Estimated by a model fitted to DFT

ML-predicted r2SCAN meta-GGA run on tetragonal zirconia (P42/nmc), interstitial tantalum diffusion, q = +3 finished: migration barrier = 2.42 eV
ML-HSE06 hybrid DFT run on HfO2 (Pca21), La on Hf's site next to interstitial Cu finished: pairing energy (positive = bound) for (La_Hf-Cu_i)[0] from La_Hf[1-] + Cu_i[1+] = 0.38 eV
ML-predicted HSE06 hybrid DFT run on corundum (alumina), selenium-on-oxygen substitution neighboring a zinc-on-aluminum substitution (remark: shallow levels aren't counted) finished: charge-state transition level (1+/0) referenced to the VBM = 1.87 eV
ML-HSE06 hybrid DFT run on bixbyite indium oxide (Ia-3), molybdenum-on-indium substitution neighboring a nickel-on-indium substitution finished: pairing energy (positive = bound) for (Mo_In-Ni_In)[2+] from Mo_In[3+] + Ni_In[1-] = 1.27 eV
ML-predicted HSE06 hybrid DFT run on 3C-SiC (F-43m), B on Si's site next to Be on Si's site finished: pairing energy (positive = bound) for (B_Si-Be_Si)[2-] from B_Si[1-] + Be_Si[1-] = -0.21 eV
estimated HSE06 hybrid DFT run on α-quartz silica, niobium-on-silicon substitution neighboring a tin-on-silicon substitution finished: pairing energy (positive = bound) for (Nb_Si-Sn_Si)[0] from Nb_Si[0] + Sn_Si[0] = 0.23 eV
estimated HSE06 hybrid DFT run on HfZrO4 (HZO) (Pc), carbon-on-hafnium substitution neighboring a titanium-on-hafnium substitution, long-range-ordered alloy finished: pairing energy (positive = bound) for (C_Hf-Ti_Hf)[1+] from C_Hf[1+] + Ti_Hf[0] = 0.52 eV
ML-predicted HSE06 hybrid DFT run on HfSiO4 (I41/amd), B on Si's site next to interstitial Cu (remark: shallow levels aren't counted) finished: charge-state transition level (0/2-) referenced to the VBM = 6.34 eV